Li$_{10}$HfCuNi$_{4}$ (space group Cmcm) / ML-DFT (r2SCAN) / atomic volume: 14 Å³/atom
CrSi$_{23}$O$_{48}$ (space group C2) / ML-r2SCAN + spin-orbit coupling / spin-orbit-induced spin splitting in the valence band: 0.0 meV
Sr$_{2}$GdTaO$_{6}$ (space group Fm$\bar{3}$m) / ML-DFT (r2SCAN) / mean phonon frequency: 281 1/cm
Im-3m Ta(111) on Immm Sr2PdO3(001) / ML-r2SCAN+rVV10 / d$_{min}$ (film–substrate): 1.9 Å
NaCaAlBr$_{6}$ (space group P$\bar{3}$1c) / ML-r2SCAN shifted to the HSE06 gap / index of refraction for c-polarized light (589 nm): 1.8
LiSr$_{7}$Ir$_{16}$O$_{48}$ (space group P31m) / ML-DFT (r2SCAN) / molecular-field ordering temperature: 284 K
BaCa$_{2}$InSn (space group I4mm) / ML-DFT (r2SCAN) / lateral contraction ratio ν: 0.23
Li$_{2}$BBi (space group R$\bar{3}$m) / ML-DFT (r2SCAN) / worst-axis ρ$_{0λ}$: 123 ×10⁻¹⁶ Ω m²